# ML estimates for possibly hypothetical materials (not simulated directly)

[ML-r²SCAN + spin-orbit coupling] SrLi2Pb3Se11 (space group P-3m1): conduction spin splitting = 0 meV
[ML-r²SCAN + spin-orbit coupling] FrTaReO3F7 (space group P-421m): conduction spin splitting = 28 meV
[ML-r²SCAN + spin-orbit coupling] Rb4CdSb2Br12 (space group R-3m): conduction spin splitting = 0 meV
[ML-r²SCAN + spin-orbit coupling] Rb3Sr2PaO6 (space group C2/m): conduction spin splitting = 0 meV